HgPdTeO$_{6}$(0001) (space group P$\bar{3}$1c, trigonal), from the bulk band edges by ML-r2SCAN => electron affinity 5.53 eV
V$_{6}$CuMo$_{4}$O$_{26}$ (space group Cm, monoclinic) by ML-r²SCAN+U => abs(P(E$_{F}$)) 94.3 %